# Properties predicted by machine learning

With ML-r2SCAN with HSE06 band edges, we obtain for a Mg<sub>Ga</sub> center in SrGa<sub>2</sub>O<sub>4</sub> (Pnma) (remark: further charges may be stable) a donor level (+/0) above E<sub>v</sub> of 0.70 eV.